Machine-learning estimates for possibly hypothetical materials (not first-principles results):

According to ML-r2SCAN+U, CdMn(CO3)2 in R-3 has a hole mass of 5.5 m_e.

At the ML model of a learned potential level, amorphous Si44Al34Y22 oxynitride with 20% N shows a dens. of 3.34 g/cm³.

At the ML-DFT (r2SCAN) level, Y4Ga3 in I-43d shows a G of 29.7 GPa.

At the ML-r2SCAN with HSE06 band edges level, ScCo on GaN(10-10) (remark: this method failed a lab check) shows a Schottky barrier Φ<sub>n</sub> of 0.64 eV.

At the ML-r2SCAN+rVV10 level, cubic ZnTe(110)/cubic K<sub>2</sub>O(111) (remark: this method failed a lab check) shows a work of interfacial separation of 0.24 J m-2.

According to ML-r2SCAN+rVV10 with HSE06 band edges, a hexagonal MoS<sub>2</sub>(0001)/orthorhombic AlGaN<sub>2</sub>(010) [wurtzite (10-10)] stack has a VBO (MoS<sub>2</sub> − AlGaN<sub>2</sub>) of 1.08 eV.

At the ML-DFT (r2SCAN) level, the (001) face of Y<sub>4</sub>SnP<sub>5</sub> in C2/m, No. 12 shows a γ<sub>surf</sub> of 0.75 J m-2.

At the ML-hybrid DFT (HSE06) level, the (101) face of In<sub>3</sub>GaN<sub>4</sub> in I-42m, No. 121 (from the bulk band edges) shows a valence band maximum below the vacuum level of 5.58 eV.

According to an ML model of a dielectric-dependent hybrid with spin–orbit coupling, the Pb<sub>0.5</sub>Ba<sub>0.5</sub>TiO<sub>3</sub>/Y<sub>0.5</sub>La<sub>0.5</sub>ScO<sub>3</sub> interface, pseudomorphic on BaTiO<sub>3</sub>(001) (remark: this method failed a lab check) has a VBO (Ba<sub>0.5</sub>Pb<sub>0.5</sub>TiO<sub>3</sub> − La<sub>0.5</sub>Y<sub>0.5</sub>ScO<sub>3</sub>) of 0.86 eV.

According to ML-r2SCAN+rVV10, the (20-1) face of La<sub>8</sub>Sb<sub>3</sub>As<sub>3</sub> in C2, No. 5 has a work function of 3.12 eV.

According to ML-HSE06 with spin–orbit coupling, the CdTe/CdTe<sub>0.9375</sub>S<sub>0.0625</sub> interface, pseudomorphic on MgS<sub>0.0625</sub>Te<sub>0.9375</sub>(110) (remark: this method failed a lab check) has a VBO (CdTe − CdS<sub>0.0625</sub>Te<sub>0.9375</sub>) of 0.07 eV.

According to ML-r2SCAN+rVV10, NaYCl<sub>4</sub> in P2/m, No. 10 has a formation energy of -2.49 eV/atom.

At the ML-DFT (r2SCAN) level, the (100) surface of MgSiN2 in Pna21 (from the bulk band edges) shows a valence band maximum below the vacuum level of 5.66 eV.

At the ML-DFT (r2SCAN) level, the (10-14) face of Ba<sub>7</sub>V<sub>4</sub>O<sub>17</sub> in R-3m, No. 166 shows a valence band maximum below the vacuum level of 4.96 eV.

At the ML-DFT (r2SCAN) level, the (11-1) surface of Pb2Ta2O7 in C2/c (from the bulk band edges) shows a valence band maximum below the vacuum level of 6.00 eV.

According to ML-DFT (r2SCAN), a dilute Sn impurity in bcc Ta has a solution energy relative to the elemental solute of -0.36 eV.